Within ML-r2SCAN with HSE06 band edges, a vanadium substitutional on Mg in norsethite BaMg(CO3)2 [R-3c] (remark: further charges may be stable) is found to have a transition level above valence band (0/-1) of 5.65 eV. A B substitutional on C in Al4C2SeTe [I-4] was studied in ML-r2SCAN with HSE06 band edges (remark: further charges may be stable), where its transition level above valence band (0/-1) equals 0.92 eV. A missing Sr atom in Sr2OsN4 [P21/m] was studied in ML-r2SCAN with HSE06 band edges (remark: further charges may be stable), where its transition level above valence band (0/-1) equals 0.83 eV. S on the In site in InBS2 [R-3m] was studied in ML-DD-RSH-CAM (remark: further charges may be stable), where its transition level above valence band (0/-1) equals 0.55 eV. A N substitutional on O in MgO was studied in ML-HSE06 (remark: further charges may be stable), where its transition level above valence band (0/-1) equals 2.46 eV. Within ML-r2SCAN+rVV10 with HSE06 band edges, a missing Te atom in Mg3BeTe4 [Pmn21] (remark: further charges may be stable) is found to have a transition level above valence band (0/-1) of 2.65 eV. A Zn substitutional on Fe in BaFe2GeSe6 [P-1] was studied in ML-r2SCAN+rVV10 with HSE06 band edges (remark: further charges may be stable), where its transition level above valence band (0/-1) equals 0.57 eV. A missing Cs atom in Cs3Ag3As2 [R-3m] was studied in ML-HSE06 (remark: further charges may be stable), where its transition level above valence band (0/-1) equals 0.10 eV. Within ML-r2SCAN with HSE06 band edges, a Rh substitutional on Mg in MgZnO2 [Pna21] (remark: further charges may be stable) is found to have a transition level above valence band (0/-1) of 3.75 eV. Within ML-r2SCAN+rVV10 with HSE06 band edges, Mn on Sn's site in Mg2Sn2As3P [C2] (remark: further charges may be stable) is found to have a transition level above valence band (0/-1) of 0.58 eV. Within ML-HSE06, Al on Ge's site in GeO [Pca21] (remark: further charges may be stable) is found to have a transition level above valence band (0/-1) of 1.42 eV. Within ML-HSE06, a missing Ag atom in Ag2GaAlO4 [I-4] (remark: further charges may be stable) is found to have a transition level above valence band (0/-1) of 0.62 eV. A Pb substitutional on Bi in BaMg2Bi2 [P-3m1] was studied in ML-HSE06 (remark: further charges may be stable), where its transition level above valence band (0/-1) equals 0.08 eV. Within ML-r2SCAN with HSE06 band edges, a N substitutional on O in Ba2SnO4 [I4/mmm] (remark: further charges may be stable) is found to have a transition level above valence band (0/-1) of 2.21 eV. O on the Lu site in Lu2O2(O2) [Fmmm] was studied in ML-DD-RSH-CAM (remark: further charges may be stable), where its transition level above valence band (0/-1) equals 2.71 eV. As vacancy in Na3Li3As2 [P-3m1] was studied in ML-HSE06 (remark: further charges may be stable), where its transition level above valence band (0/-1) equals 1.75 eV. Within ML-r2SCAN with HSE06 band edges, a substitutional In atom in Ge [P63/mmc] (remark: further charges may be stable) is found to have a transition level above valence band (0/-1) of 0.01 eV. Within ML-DD-RSH-CAM, a N substitutional on Te in CdZn4Te4Se [Imm2] (remark: further charges may be stable) is found to have a transition level above valence band (0/-1) of 0.05 eV. Within ML-r2SCAN+rVV10 with HSE06 band edges, a N substitutional on S in Ag2TeSeS2 [Cc] (remark: further charges may be stable) is found to have a transition level above valence band (0/-1) of 0.31 eV. Within ML-r2SCAN with HSE06 band edges, H on the C site in C7H16ClNO4 [P21] (remark: further charges may be stable) is found to have a transition level above valence band (0/-1) of 2.70 eV. O vacancy in Ga3SbO6F2 [P-1] was studied in ML-r2SCAN with HSE06 band edges (remark: further charges may be stable), where its transition level above valence band (0/-1) equals 4.08 eV. Within ML-HSE06, a F substitutional on S in SiS2 [P21/c] (remark: further charges may be stable) is found to have a transition level above valence band (0/-1) of 2.74 eV. Within ML-HSE06, Li on Cd's site in Cd2ZnO3 [Imm2] (remark: further charges may be stable) is found to have a transition level above valence band (0/-1) of 0.16 eV. Within ML-r2SCAN with HSE06 band edges, a Gd substitutional on Ba in BaMo4O8(PO4)2 [I-42m] (remark: further charges may be stable; 4f levels left out) is found to have a transition level above valence band (0/-1) of 2.89 eV.